Estimates from a network trained on simulations

[ML-DFT-r2SCAN] Sr₄Ir₂InSi (P6̄m2, no. 187): plasma frequency = 3.25 eV